Estimated by a model fitted to DFT

## ZnO, defect pair of a Se dopant on an O site and a S dopant on an O site
ML-predicted HSE06 results
pairing energy (S_O× + Se_O• ⇌ (S_O-Se_O)•, positive = bound): 0.35 eV

## α-quartz SiO₂ (space group No. 154), defect pair of the Li interstitial and an As dopant on a Si site
ML-estimated HSE06 results
pairing energy (As_Si• + Liᵢ• ⇌ (As_Si-Liᵢ)••, positive = bound): -1.31 eV

## θ-Al₂O₃ (space group No. 12), defect pair of a Si dopant on an Al site and a Br dopant on an O site
surrogate HSE06 results
pairing energy (neutral defects, positive = bound): 2.02 eV

## GaAs, defect pair of the Cl interstitial and a Nb dopant on a Ga site
surrogate HSE06 results
pairing energy (Nb_Ga• + Clᵢ× ⇌ (Nb_Ga-Clᵢ)•, positive = bound): 0.91 eV

## h-BN, defect pair of an Y dopant on a B site and B on the N site
surrogate HSE06 results
pairing energy (Fermi energy at mid-gap, positive = bound): 0.98 eV

## InP, defect pair of a Re dopant on an In site and an Al dopant on an In site
ML-HSE06 results
pairing energy (Al_In× + Re_In•• ⇌ (Al_In-Re_In)••, positive = bound): -0.05 eV

## antiferrodistortive SrTiO₃, defect pair of a Ta dopant on a Ti site and a Mg dopant on a Ti site
ML-estimated HSE06 results
pairing energy (Fermi level at the host's own trapped hole's level, positive = bound): 0.04 eV

## cubic diamond (C), defect pair of substitutional Si and substitutional N
estimated HSE06 results
pairing energy (N_C× + Si_C× ⇌ (N_C-Si_C)×, positive = bound): 1 eV

## InGaZnO₄ (space group No. 10), defect pair of a Nb dopant on an In site and a Br dopant on an O site, ordered alloy phase
ML-estimated HSE06 results
pairing energy (neutral defects, positive = bound): -0.67 eV

## α-quartz GeO₂ (space group No. 152), defect pair of a Ge vacancy and a Li dopant on a Ge site
ML-estimated HSE06 results
pairing energy (Fermi energy at the conduction band edge, positive = bound): -3.93 eV

## beta-Ga₂O₃, defect pair of the F interstitial and a Na dopant on a Ga site
surrogate HSE06 results
pairing energy (Na_Ga′′ + Fᵢ× ⇌ (Na_Ga-Fᵢ)′′, positive = bound): 0.83 eV

## ceria (CeO₂), defect pair of a Hf dopant on a Ce site and an As dopant on an O site
ML-HSE06 results
pairing energy (As_O′ + Hf_Ce× ⇌ (As_O-Hf_Ce)′, positive = bound): 0.69 eV